Machine-learning estimates, not calculations

We ran ML-estimated r²SCAN+rVV10 on rhombohedral AlF3(01-12) covered by orthorhombic WP2(010) (remark: this method failed a lab check: work of separation) and found that its work of separation is 0.72 J/m². We ran ML-estimated r²SCAN+rVV10 on P63/mmc Ti2GaC(0001) on P42/nmc ZrO2(100) (remark: this method failed a lab check: work of separation) and found that its work of separation is 2.57 J/m². We ran ML-estimated r²SCAN+rVV10 on Im-3m V(110) on C2/c LaNbO4(22-1) (remark: this method failed a lab check: work of separation) and found that its work of separation is 2.33 J/m². We ran ML-estimated r²SCAN+rVV10 on cubic AgSbF6(110) covered by cubic ErAuSn(110) and found that its work of separation is 2.87 J/m². When tetragonal BaTe2(112) covered by tetragonal Pt2Si(112) is calculated with ML-estimated r²SCAN+rVV10 (remark: this method failed a lab check: work of separation), the work of separation is 1.3 J/m². We ran ML-estimated r²SCAN+rVV10 on Fm-3m ThP(100) on P4/nmm SnO(001) (remark: this method failed a lab check: work of separation) and found that its work of separation is 0.67 J/m². When D8m W5Si3(100) covered by cubic PtAl(100) is calculated with ML-estimated r²SCAN+rVV10, the work of separation is 3.1 J/m². We ran ML-estimated r²SCAN+rVV10 on β-TeO3(10-11) covered by tetragonal BaHI(001) and found that its work of separation is 0.66 J/m². When B2 NdCd(111) covered by face-centered cubic Pt(100) is calculated with ML-estimated r²SCAN+rVV10, the work of separation is 4.46 J/m². When tetragonal Ir3Si(101) covered by tetragonal Zr2Si(001) is calculated with ML-estimated r²SCAN+rVV10, the work of separation is 5.27 J/m². We ran ML-estimated r²SCAN+rVV10 on cubic NaCl(100) covered by emplectite BiCuS2(001) and found that its work of separation is 0.24 J/m². We ran ML-estimated r²SCAN+rVV10 on P-31m PbSb2O6(11-20) on R-3c NdAlO3(10-11) and found that its work of separation is 1.83 J/m². When trigonal CaSb2O6(11-20) covered by tetragonal Zr3GeO8(103) is calculated with ML-estimated r²SCAN+rVV10, the work of separation is 2.23 J/m². When Pnma TiSi(001) on Pm-3n Nb3Ge(111) is calculated with ML-estimated r²SCAN+rVV10, the work of separation is 3.78 J/m². We ran ML-estimated r²SCAN+rVV10 on Sr(001) on a baddeleyite-type HfO2(111) substrate (remark: this method failed a lab check: a work of adhesion's change between two substrates) and found that its work of separation is 0.87 J/m². When tetragonal BaTiO3(210) covered by cubic BaF2(110) is calculated with ML-estimated r²SCAN+rVV10, the work of separation is 0.95 J/m². When tetragonal SnO(001) covered by cubic Cu3Au(100) is calculated with ML-estimated r²SCAN+rVV10 (remark: this method failed a lab check: work of separation), the work of separation is 1.42 J/m². We ran ML-estimated r²SCAN+rVV10 on cubic CoO(100) covered by body-centered cubic Ag3PO4(100) and found that its work of separation is 1.18 J/m². When cubic SrF2(111) covered by hexagonal Sc5Si3(0001) is calculated with ML-estimated r²SCAN+rVV10 (remark: this method failed a lab check: work of separation), the work of separation is 0.81 J/m². We ran ML-estimated r²SCAN+rVV10 on Pnma NiGe(001) on R-3 ZnPtF6(01-12) (remark: this method failed a lab check: work of separation) and found that its work of separation is 0.94 J/m². We ran ML-estimated r²SCAN+rVV10 on cubic CdS(110) covered by monoclinic Pt6Si5(001) (remark: this method failed a lab check: work of separation) and found that its work of separation is 1.06 J/m². When loellingite FeAs2(101) covered by orthorhombic BaCeO3(010) is calculated with ML-estimated r²SCAN+rVV10, the work of separation is 1.2 J/m². When cubic NbC(100) covered by tetragonal TiAl(110) is calculated with ML-estimated r²SCAN+rVV10, the work of separation is 2.6 J/m². We ran ML-estimated r²SCAN+rVV10 on Fm-3m Xe(111) on P63/mmc Li3P(0001) and found that its work of separation is 0.18 J/m². We ran ML-estimated r²SCAN+rVV10 on Be(0001) on LaB6(111) (calcium hexaboride structure) (remark: this method has passed no lab check, and failed one on pairs that react) and found that its work of separation is 2.16 J/m². We ran ML-estimated r²SCAN+rVV10 on 4H-CdBr2(0001) covered by orthorhombic Ag2BaSnS4(100) and found that its work of separation is 0.22 J/m². We ran ML-estimated r²SCAN+rVV10 on orthorhombic Ca3GeO(110) covered by cubic Co2MnSi(111) (remark: this method failed a lab check: work of separation) and found that its work of separation is 2.36 J/m². We ran ML-estimated r²SCAN+rVV10 on Sr(111) on a Ti-terminated Ti2SC(0001) substrate (remark: this method has passed no lab check, and failed one on pairs that react) and found that its work of separation is 1.68 J/m². When Pm-3m BaSnO3(110) on P42/nmc HfO2(100) is calculated with ML-estimated r²SCAN+rVV10, the work of separation is 2.04 J/m². We ran ML-estimated r²SCAN+rVV10 on Fm-3m NiSi2(110) on Immm Nb3B4(001) and found that its work of separation is 3.76 J/m². When cubic TiRu(100) covered by monoclinic TiO(001) is calculated with ML-estimated r²SCAN+rVV10, the work of separation is 3.31 J/m². When h-YInO3(10-10) covered by cubic MnO(100) is calculated with ML-estimated r²SCAN+rVV10, the work of separation is 1.48 J/m².